compound; symmetry; theory; ideal solar cell efficiency for a 0.5 μm thick absorber with direct absorption only [%]
C40H24F4Sb2O8Zn2; P-1; ML-r²SCAN+rVV10 shifted to the HSE06 gap; 0.8